ML-HSE06 gives Mo2Np2Na3RbO12 (Fm-3m, #225) an estimated band-gap energy of 0.93 eV. ML-r2SCAN gives amorphous Si76Al24 oxynitride with 77% N (remark: a learned potential made the glass) an ε(0) of 8.4. ML-r2SCAN with HSE06 band edges gives the HfPt3/N-terminated diamond(111) interface (remark: this method failed a lab check) an n-type Schottky barrier of 1.10 eV. ML-r2SCAN+rVV10 with HSE06 band edges gives a Mg-for-Cu substitution (Mg_Cu) in CuKS (Pnma, #62) (remark: further charges may be stable) a charge-state transition level (0/+) referenced to the VBM of 1.94 eV. ML-r2SCAN gives PtPdLa (Cmcm, #63) an ω_p of 3.83 eV. ML-r2SCAN gives Sr15Y20Sc8Ag12 (Immm) a shear modulus of 16.8 GPa. ML-r2SCAN gives the Nb2Se3/Si(001) interface, with Zn segregated at the interface an interfacial energy of 1.03 J m⁻². ML-r2SCAN gives a HfZr electrode on HfSiO4 (remark: a learned potential made the glass; this method failed a lab check) an effective work function of 3.93 eV.